Learned estimates of DFT results for known or invented materials (not simulated directly).

With ML-r2SCAN, we obtain for Ag₄AlAu₅ [Pmmm] a predicted electronic band gap of 0.0 eV.
Calculations on Yb₃GdV₅O₁₄ [C2/m] with ML-r2SCAN+U yield a predicted electronic band gap of 0.0 eV.
With ML-r2SCAN+rVV10, we obtain for Li₃Bi₂ScS₆ [C2/m] a predicted electronic band gap of 2.0 eV.
Calculations on PuMg2Bi2 [P-3m1] with ML-r2SCAN+rVV10 yield a predicted electronic band gap of 0.0 eV.
With ML-r2SCAN, we obtain for Mg₂PtIrN₂ [I4] a predicted electronic band gap of 0.0 eV.
With ML-PBEsol, we obtain for Lu₃Al [P6₃/mmc] a predicted electronic band gap of 0.0 eV.
Calculations on NpMnBr₃Cl₃ [P1] with ML-r2SCAN+U yield a predicted electronic band gap of 1.4 eV.
With ML-r2SCAN, we obtain for La₃Cu₄Si₂ [C2/m] a predicted electronic band gap of 0.0 eV.
With ML-r2SCAN, we obtain for La2Cr5InAg2S13 [P-1] a predicted electronic band gap of 1.1 eV.
Calculations on Ir₆PuO₁₂ [R3̄] with ML-r2SCAN yield a predicted electronic band gap of 0.0 eV.
Calculations on ZrOsCu [Cmcm] with ML-r2SCAN yield a predicted electronic band gap of 0.0 eV.
With ML-r2SCAN+rVV10, we obtain for In5Ge [Pmmm] a predicted electronic band gap of 0.0 eV.